Machine-learning estimates, not calculations

Crystal & Theory & Remark & Work of separation [J/m²] \\
\hline
P4/mmm MnPt(101) on Fd-3m ScNi2(111) & ML-predicted r²SCAN+rVV10 & - & 3.95 \\
orthorhombic ScSi(010)/tetragonal FeNi(100) junction & ML-predicted r²SCAN+rVV10 & - & 3.61 \\
tetragonal BaHI(001)/tetragonal MnF$_2$(100) junction & ML-predicted r²SCAN+rVV10 & - & 0.25 \\
monoclinic Nb$_2$Se(100)/trigonal SrSb$_2$O$_6$(11-20) junction & ML-predicted r²SCAN+rVV10 & this method failed a lab check: work of separation & 2.43 \\
cubic LaB$_6$(111)/NaCl-type ThSe(100) junction & ML-predicted r²SCAN+rVV10 & - & 1.45 \\
tetragonal Sn(110)/B2 VTc(110) junction & ML-predicted r²SCAN+rVV10 & - & 3.2 \\
orthorhombic CsCuO(100)/cubic Ca$_3$BiN(100) junction & ML-predicted r²SCAN+rVV10 & - & 0.94 \\
body-centered tetragonal In(001)/cubic Ba$_3$SnO(100) junction & ML-predicted r²SCAN+rVV10 & - & 1.39 \\
hexagonal MgB$_2$(0001)/M'-GdTaO$_4$(001) junction & ML-predicted r²SCAN+rVV10 & this method failed a lab check: work of separation & 1.42 \\
orthorhombic MgGeN$_2$(010)/tetragonal AlGaAs$_2$(100) [zincblende (110)] junction & ML-predicted r²SCAN+rVV10 & - & 1.2 \\
Fd-3m LuRh2(110) on F-43m CdTe(110) & ML-predicted r²SCAN+rVV10 & this method failed a lab check: work of separation & 1.83 \\
P4/mmm BaNb4O6(001) on F-43m TiCoSb(100) & ML-predicted r²SCAN+rVV10 & this method failed a lab check: work of separation & 1.71 \\
Y(0001) bonded to Ta$_2$Si(101) & ML-predicted r²SCAN+rVV10 & this method has passed no lab check, and failed one on pairs that react & 3.25 \\
P2/c ScNbO4(010) on F-43m BeS(100) & ML-predicted r²SCAN+rVV10 & - & 1.93 \\
antifluorite Rh$_2$P(111)/trigonal BiPO$_4$(0001) junction & ML-predicted r²SCAN+rVV10 & this method failed a lab check: work of separation & 0.94 \\
Sb(0001) bonded to LaOCl(001) & ML-predicted r²SCAN+rVV10 & this method failed a lab check: a work of adhesion's change between two substrates & 0.28 \\
P4/nmm SrHBr(001) on I41/amd ScPO4(110) & ML-predicted r²SCAN+rVV10 & - & 0.27 \\
cubic MgSe(100)/zircon-type HfSiO$_4$(101) junction & ML-predicted r²SCAN+rVV10 & - & 1.04 \\
Ca(111) on GaPO4(01−12) (berlinite structure) & ML-predicted r²SCAN+rVV10 & this method failed a lab check: a work of adhesion's change between two substrates & 2.49 \\
cubic ScAl$_3$(111)/SiO$_2$(101) [P4$_1$2$_1$2] junction & ML-predicted r²SCAN+rVV10 & this method failed a lab check: work of separation & 2.5 \\
trigonal Ni$_2$In$_3$(10-10)/cubic AlAs(110) junction & ML-predicted r²SCAN+rVV10 & this method failed a lab check: work of separation & 1.39 \\
I4122 CdAs2(100) on P-3m1 AgScSe2(10-12) & ML-predicted r²SCAN+rVV10 & - & 0.77 \\
cubic TiN(100)/hexagonal Tb(10-11) junction & ML-predicted r²SCAN+rVV10 & - & 2.16 \\
P4/mbm Nb3Si2(110) on P63/mmc RhTe(10-11) & ML-predicted r²SCAN+rVV10 & - & 3.65 \\
P21/m ZrTe3(001) on R-3m LiCoO2(10-14) & ML-predicted r²SCAN+rVV10 & this method failed a lab check: work of separation & 0.45 \\
fluorite ThO$_2$(110)/cubic NbRuSb(110) junction & ML-predicted r²SCAN+rVV10 & - & 1.38 \\
Cu(111) on Y2Si2O7(111) (thortveitite structure) & ML-predicted r²SCAN+rVV10 & this method failed a lab check: a work of adhesion's change between two substrates & 0.79 \\
monoclinic Bi$_2$In$_4$S$_9$(001)/cubic SrN$_2$O$_6$(110) junction & ML-predicted r²SCAN+rVV10 & - & 0.37 \\
hexagonal ZrNi$_3$(10-10)/orthorhombic ZrSi(010) junction & ML-predicted r²SCAN+rVV10 & - & 4.07 \\
cubic ScSb(100)/tetragonal SrGa$_4$(101) junction & ML-predicted r²SCAN+rVV10 & - & 1.05 \\
Pm-3m LaCd(100) on Pnma LaLuO3(100) & ML-predicted r²SCAN+rVV10 & this method failed a lab check: work of separation & 1.47 \\
tetragonal HfO$_2$(001)/tetragonal NiSi$_3$P$_4$(100) junction & ML-predicted r²SCAN+rVV10 & - & 1.14 \\